crystal	space group	functional	vF,rms [×10⁵ m/s]
Sr2Ga3Zn	Fmmm	ML-DFT (r2SCAN)	5.30
MgHfAl2	Ama2	ML-DFT (r2SCAN)	5.96
tetragonal In3Ga2Ag7BMo3	P4mm	ML-DFT (r2SCAN)	6.04
rhombohedral AuMn2F8	R-3m	ML-r2SCAN+U+rVV10	2.54
tetragonal InPd9P2	P4/mmm	ML-DFT (r2SCAN)	3.92
rhombohedral Ru4Zr3Y	R-3m	ML-DFT (r2SCAN)	7.90
orthorhombic Pt2Ir3P2	Pmmn	ML-r2SCAN+rVV10	4.68
cubic LaNi4Au	F-43m	ML-DFT (r2SCAN)	2.67
tetragonal Pd4NiY5	I41/amd	ML-DFT (r2SCAN)	6.37
rhombohedral NbFe2CoP3W	R-3m	ML-DFT (r2SCAN)	2.46
Zr2Si6Ge4Pd3	Imm2	ML-DFT (r2SCAN)	4.98
tetragonal Zr12CuH6Pd2	I-4m2	ML-DFT (r2SCAN)	1.99
Ca6In2GaAs3Pd18	P-31m	ML-DFT (r2SCAN)	4.07
tetragonal Au3Ni	I4/mmm	ML-DFT (r2SCAN)	5.54
monoclinic Mg2PdLa2	C2/m	ML-DFT (r2SCAN)	3.34
Sr2Ag3AuSb4	P-4m2	ML-r2SCAN+rVV10	8.2
cubic Cr2Ta4N	Fd-3m	ML-DFT (r2SCAN)	2.11
cubic Ag2MgSi	Im-3m	ML-DFT (r2SCAN)	10.1
SnRh3Ga	Imma	ML-DFT (r2SCAN)	3.70
SrYGa2	Amm2	ML-DFT (r2SCAN)	3.41
orthorhombic Au27Sn2Fe18Nb6Sr9	Immm	ML-DFT (r2SCAN)	2.58
SrInSn3Ge3Au	P3m1	ML-DFT (r2SCAN)	5.57
tetragonal Rh5NbHf2B2	P4/mbm	ML-DFT (r2SCAN)	4.04
orthorhombic Fe4Hf3Si4	Immm	ML-DFT (r2SCAN)	2.23